A fitted model's guesses for known or invented materials (not simulated directly)

Formula & Functional & Remark & Result \\
\hline
Si0.0625Ge0.9375/Ge on Ge(110) & ML-HSE06+SOC & this method failed a lab check & valence-band edge of Si0.0625Ge0.9375 above that of Ge -0.04 eV \\
CdS/Cd0.0625Mg0.9375Se on CdSe(001) & ML-HSE06+SOC & this method failed a lab check & valence-band edge of CdS above that of Cd0.0625Mg0.9375Se 0.22 eV \\
Al0.5625Ga0.4375P0.6875Sb0.3125–InxGa1−xP (x = 0.75) heterointerface, coherently strained to (110)-oriented GaAs & ML-HSE06+SOC & this method failed a lab check & valence-band edge of Al0.5625Ga0.4375P0.6875Sb0.3125 above that of In0.75Ga0.25P 0.28 eV \\
GaSb/In0.375Al0.625As0.9375Sb0.0625 on GaAs(001) & ML-HSE06+SOC & this method failed a lab check & valence-band edge of GaSb above that of In0.375Al0.625As0.9375Sb0.0625 1.21 eV \\
GaAs1−xSbx (x = 0.625)–InP heterointerface, coherently strained to (001)-oriented In0.0625Al0.9375As & ML-HSE06+SOC & this method failed a lab check & valence-band edge of GaAs0.375Sb0.625 above that of InP 1.05 eV \\
CdxMg1−xS (x = 0.6875)–AlP heterointerface, coherently strained to (110)-oriented GaAs & ML-HSE06+SOC & this method failed a lab check & valence-band edge of Cd0.6875Mg0.3125S above that of AlP -0.94 eV \\
In0.3125Al0.1875Ga0.5As0.3125P0.6875–Al0.0625Ga0.9375As0.625Sb0.375 heterointerface, coherently strained to (110)-oriented In0.423Ga0.577As & ML-HSE06+SOC & this method failed a lab check & valence-band edge of In0.3125Al0.1875Ga0.5As0.3125P0.6875 above that of Al0.0625Ga0.9375As0.625Sb0.375 -0.57 eV \\
ZnxCd1−xSe (x = 0.3125)–Al0.125Ga0.875As0.0625Sb0.9375 heterointerface, coherently strained to (001)-oriented AlSb & ML-HSE06+SOC & this method failed a lab check & valence-band edge of Zn0.3125Cd0.6875Se above that of Al0.125Ga0.875As0.0625Sb0.9375 -1.28 eV \\
AlxGa1−xAs (x = 0.4375)–AlxGa1−xAs (x = 0.0625) heterointerface, coherently strained to (001)-oriented Al0.625Ga0.375P & ML-HSE06+SOC & this method failed a lab check & valence-band edge of Al0.4375Ga0.5625As above that of Al0.0625Ga0.9375As -0.22 eV \\
Si1−xGex (x = 0.96875)–Ge heterointerface, coherently strained to (001)-oriented GaP0.625Sb0.375 & ML-HSE06+SOC & this method failed a lab check & valence-band edge of Si0.03125Ge0.96875 above that of Ge -0.02 eV \\
InAs1−xSbx (x = 0.0625)–InxGa1−xP (x = 0.5) heterointerface, coherently strained to (001)-oriented GaAs & ML-HSE06+SOC & this method failed a lab check & valence-band edge of InAs0.9375Sb0.0625 above that of In0.5Ga0.5P 0.92 eV \\
In0.125Al0.875As0.375Sb0.625–AlxGa1−xSb (x = 0.4375) heterointerface, coherently strained to (001)-oriented GaSb & ML-HSE06+SOC & this method failed a lab check & valence-band edge of In0.125Al0.875As0.375Sb0.625 above that of Al0.4375Ga0.5625Sb -0.35 eV \\
ZnSe–Zn0.1875Cd0.3125Mg0.5Se heterointerface, coherently strained to (001)-oriented GaAs & ML-HSE06+SOC & this method failed a lab check & valence-band edge of ZnSe above that of Zn0.1875Cd0.3125Mg0.5Se 0.27 eV \\
InxGa1−xAs (x = 0.5625)–InxAl1−xAs (x = 0.5625) heterointerface, coherently strained to (110)-oriented Hg0.1875Cd0.8125S & ML-HSE06+SOC & this method failed a lab check & valence-band edge of In0.5625Ga0.4375As above that of In0.5625Al0.4375As 0.24 eV \\
GaP1−xSbx (x = 0.4375)–HgxCd1−xSe (x = 0.0625) heterointerface, coherently strained to (110)-oriented GaSb & ML-HSE06+SOC & this method failed a lab check & valence-band edge of GaP0.5625Sb0.4375 above that of Hg0.0625Cd0.9375Se 1.12 eV \\
In0.6875Ga0.3125As0.8125Sb0.1875–AlxGa1−xSb (x = 0.375) heterointerface, coherently strained to (001)-oriented Al0.125Ga0.875Sb & ML-HSE06+SOC & this method failed a lab check & valence-band edge of In0.6875Ga0.3125As0.8125Sb0.1875 above that of Al0.375Ga0.625Sb -0.20 eV \\
Hg0.375Zn0.5Cd0.125Te–Zn0.0625Cd0.8125Mg0.125Te heterointerface, coherently strained to (001)-oriented CdS0.1875Te0.8125 & ML-HSE06+SOC & this method failed a lab check & valence-band edge of Hg0.375Zn0.5Cd0.125Te above that of Zn0.0625Cd0.8125Mg0.125Te 0.29 eV \\
Al0.5625Ga0.4375As0.1875Sb0.8125/In0.625Ga0.375As0.625P0.375 on InP(001) & ML-HSE06+SOC & this method failed a lab check & valence-band edge of Al0.5625Ga0.4375As0.1875Sb0.8125 above that of In0.625Ga0.375As0.625P0.375 0.60 eV \\
In0.75Ga0.25As/In0.375Ga0.625As on InAs(001) & ML-HSE06+SOC & this method failed a lab check & valence-band edge of In0.75Ga0.25As above that of In0.375Ga0.625As -0.14 eV \\
In0.6875Ga0.3125As/In0.1875Al0.8125As on InP(110) & ML-HSE06+SOC & this method failed a lab check & valence-band edge of In0.6875Ga0.3125As above that of In0.1875Al0.8125As 0.41 eV \\
In0.8125Ga0.1875As0.1875P0.6875Sb0.125/Zn0.8125Cd0.1875S0.4375Te0.5625 on InP(001) & ML-HSE06+SOC & this method failed a lab check & valence-band edge of In0.8125Ga0.1875As0.1875P0.6875Sb0.125 above that of Zn0.8125Cd0.1875S0.4375Te0.5625 0.29 eV \\
InxGa1−xP (x = 0.625)–InAs1−xPx (x = 0.375) heterointerface, coherently strained to (001)-oriented InP & ML-HSE06+SOC & this method failed a lab check & valence-band edge of In0.625Ga0.375P above that of InAs0.625P0.375 -0.25 eV \\
In0.25Ga0.75As0.3125P0.6875–AlxGa1−xAs (x = 0.5625) heterointerface, coherently strained to (001)-oriented GaAs & ML-HSE06+SOC & this method failed a lab check & valence-band edge of In0.25Ga0.75As0.3125P0.6875 above that of Al0.5625Ga0.4375As 0.05 eV \\
In0.125Al0.4375Ga0.4375As–Hg0.125Cd0.875S0.4375Se0.5625 heterointerface, coherently strained to (110)-oriented In0.1875Al0.125Ga0.6875As & ML-HSE06+SOC & this method failed a lab check & valence-band edge of In0.125Al0.4375Ga0.4375As above that of Hg0.125Cd0.875S0.4375Se0.5625 0.56 eV \\
Al0.5625Ga0.4375As/GaAs0.8125Sb0.1875 on In0.875Al0.125P(001) & ML-HSE06+SOC & this method failed a lab check & valence-band edge of Al0.5625Ga0.4375As above that of GaAs0.8125Sb0.1875 -0.45 eV \\
MgS/Al0.0625Ga0.9375As0.9375Sb0.0625 on ZnSe(001) & ML-HSE06+SOC & this method failed a lab check & valence-band edge of MgS above that of Al0.0625Ga0.9375As0.9375Sb0.0625 -2.48 eV \\
Cd0.375Mg0.625S0.25Se0.75–AlAs1−xSbx (x = 0.6875) heterointerface, coherently strained to (001)-oriented InP & ML-HSE06+SOC & this method failed a lab check & valence-band edge of Cd0.375Mg0.625S0.25Se0.75 above that of AlAs0.3125Sb0.6875 -1.85 eV \\
AlxGa1−xN (x = 0.25)–In0.3125Al0.4375Ga0.25N heterointerface, coherently strained to (10−10)-oriented Al0.9375Ga0.0625N & ML-HSE06+SOC & this method failed a lab check & valence-band edge of Al0.25Ga0.75N above that of In0.3125Al0.4375Ga0.25N -0.34 eV \\
AlxGa1−xSb (x = 0.6875)–GaAs1−xSbx (x = 0.5625) heterointerface, coherently strained to (001)-oriented GaSb & ML-HSE06+SOC & this method failed a lab check & valence-band edge of Al0.6875Ga0.3125Sb above that of GaAs0.4375Sb0.5625 -0.22 eV \\
In0.5625Ga0.4375As0.5Sb0.5–InxGa1−xAs (x = 0.625) heterointerface, coherently strained to (001)-oriented GaSb & ML-HSE06+SOC & this method failed a lab check & valence-band edge of In0.5625Ga0.4375As0.5Sb0.5 above that of In0.625Ga0.375As 0.21 eV \\
In0.375Ga0.625As/In0.4375Al0.5625As0.875P0.125 on In0.5625Ga0.4375P(110) & ML-HSE06+SOC & this method failed a lab check & valence-band edge of In0.375Ga0.625As above that of In0.4375Al0.5625As0.875P0.125 0.36 eV \\
InxAl1−xAs (x = 0.75)–InxAl1−xAs (x = 0.5) heterointerface, coherently strained to (110)-oriented InP & ML-HSE06+SOC & this method failed a lab check & valence-band edge of In0.75Al0.25As above that of In0.5Al0.5As 0.24 eV \\